ML-DFT (r2SCAN) predicts that a TiSe contact on Si (110) has an interface energy of 1.2 J/m2. ML-DFT (r2SCAN) gives a LaZn4 contact on In2AsP (110) an interface energy of -0.2 J/m2. ML-DFT (r2SCAN) predicts that a LaPb3 contact on Si (111), with segregated Au has an interface energy of 0.3 J/m2. ML-DFT (r2SCAN) predicts that a PdSi contact on AlP (001) has an interface energy of 0.9 J/m2. ML-DFT (r2SCAN) predicts that a La2Sn5 contact on AlN (10-10) has an interface energy of 1.4 J/m2. ML-DFT (r2SCAN) gives a TiN contact on Si (110), with segregated F an interface energy of 0.7 J/m2. ML-DFT (r2SCAN) predicts that a HfAl3 contact on InGaAs2 (110) has an interface energy of 1.0 J/m2. ML-DFT (r2SCAN) gives a ScAg contact on AlP (110) an interface energy of -0.4 J/m2.